Cd₂Mg₂SeTe₃ in No. 5, Fe_Mg | ML-r²SCAN+rVV10 with HSE06 band edges (remark: further charges may be stable) | (+/0) CTL above the VBM 0.55 eV
Cu2CdGeTe2Se2 in C2, interstitial H | ML-HSE06 (remark: further charges may be stable) | (+/0) CTL above the VBM 0.71 eV